Machine-learning estimates, not calculations

SiC (P63mc), Hf on C moving with a neighbouring V_C with charge -2, 4H | surrogate r2SCAN | migration barrier: 4.18 eV
tetragonal ZrO2, diffusing Au interstitials, q = +1 | estimated r2SCAN | migration barrier: 1.55 eV